{"compound": "VRh/ZnO(000-1) contact", "method": "ML-r2SCAN with HSE06 band edges", "remark": "this method failed a lab check", "electron barrier [eV]": 0.05}
{"compound": "francium cobalt bromide (Fr3Co2Br8)", "space_group": "R-3m, no. 166", "method": "ML-r2SCAN+U+rVV10", "estimated band gap [eV]": 0.00}
{"compound": "Pt3Ru on amorphous HfSiO4 with 4.5 O/nm² between them", "method": "ML-r2SCAN", "remark": "a learned potential made the glass; this method failed a lab check", "effective work function [eV]": 6.07}
{"compound": "CuTe(001) (Pmmn) on LuNiSb(110) (F-43m)", "method": "ML-r2SCAN+rVV10 with HSE06 band edges", "remark": "this method failed a lab check", "electron barrier [eV]": 0.31}
{"compound": "Hg0.3125Zn0.6875S/In0.5625Ga0.4375As (substrate: GaAs(001))", "method": "ML-HSE06 + SOC", "remark": "this method failed a lab check", "electron barrier from the first layer into the second [eV]": -0.04}
{"compound": "PtGa2/InP(001) contact", "method": "ML-r2SCAN", "interface energy [J/m²]": 0.76}
{"compound": "Bi61Se26In13 glass", "method": "ML-r2SCAN+rVV10", "remark": "a learned potential made the glass", "Young's modulus [GPa]": 29.5}
{"compound": "lithium copper fluoride (Li2Cu3F8)", "space_group": "P4332, no. 212", "method": "ML-r2SCAN+U", "remark": "without LO-TO splitting", "highest zone-center phonon frequency [cm-1]": 564}
{"compound": "MoSSe monolayer (S side down) in contact with Tl(0001)", "method": "ML-r2SCAN+rVV10", "unrelaxed work of separation [J/m²]": 0.53}
{"compound": "aluminum bismuth arsenide (Al4Bi3As)", "space_group": "I-42m, no. 121", "method": "ML-r2SCAN+rVV10", "hole mass [m_e]": 0.34}
{"compound": "Cs3VO2S2", "space_group": "P63cm", "method": "ML-r2SCAN", "mean electron effective mass [m_e]": 5.6}
{"compound": "V8O7", "space_group": "Fm-3m", "method": "ML-r2SCAN+U+rVV10, with HSE06's ε∞", "static dielectric constant": 13.9}
{"compound": "nickel cobalt sulfide (Ni2Co3S8)", "space_group": "P63mc, no. 186", "system": "(0001)-oriented surface", "method": "ML-r2SCAN", "surface energy [J/m2]": 0.57}
{"compound": "Hf", "space_group": "P63/mmc, no. 194", "system": "dilute Mo solute", "method": "ML-r2SCAN", "heat of solution from its element [eV]": 1.16}
{"compound": "RhBi/ZnO(10-10) contact", "method": "ML-r2SCAN with HSE06 band edges", "remark": "this method failed a lab check", "electron barrier [eV]": 0.14}
{"compound": "Ac2MgGeO6", "space_group": "R32", "system": "(10-11) surface", "method": "ML-r2SCAN", "ionization energy [eV]": 4.82}
{"compound": "non-crystalline Ba88As12", "method": "ML-r2SCAN with HSE06's shift", "remark": "a learned potential made the glass; this method failed a lab check", "estimated Tauc gap [eV]": 1.95}
{"compound": "Ta2CBr2", "space_group": "P-3m1, no. 164", "system": "(0001)-oriented surface", "method": "ML-r2SCAN+rVV10", "work function [eV]": 3.89}
{"compound": "YSc6GaPt5 intermetallic", "space_group": "R-3m, no. 166", "method": "ML-PBEsol + SOC", "phonon-limited resistivity at 300 K [μΩ cm]": 52}
{"compound": "Hg impurity in Al at T = 700 K", "method": "ML-r2SCAN", "free energy of segregation to grain boundaries [eV]": -0.42}
{"compound": "MgAl2Te2Se2", "space_group": "Cccm", "system": "(100) surface, from the bulk band edges", "method": "ML-r2SCAN+rVV10", "ionization energy [eV]": 6.15}
{"compound": "GeO2-SrO-Al2O3-ZrO2 glass (24 mol% SrO, 5.2 mol% ZrO2 and 4.2 mol% Al2O3, balance GeO2)", "method": "ML-r2SCAN+rVV10", "remark": "a learned potential made the glass", "Young's modulus [GPa]": 66}
{"compound": "Sb2Te3 monolayer in contact with RuAl(110)", "method": "ML-r2SCAN+rVV10 with HSE06 band edges", "remark": "this method failed a lab check", "electron barrier [eV]": -0.14}
{"compound": "Te44Sn40S16 glass", "method": "ML-r2SCAN with HSE06's shift", "remark": "a learned potential made the glass; this method failed a lab check", "estimated Tauc gap [eV]": 0.59}